compound, space group, functional, result
triclinic Ca2Ag4AlSn3, "P1, No. 1", ML-r²SCAN, σ_abs/V for a small spherical nanoparticle in water at λ = 400–700 nm 18.7 μm²/μm³
trigonal Co3Al2Si, "P-3m1, No. 164", ML-r²SCAN, absorptance averaged over the solar spectrum in the opaque limit 48.6 %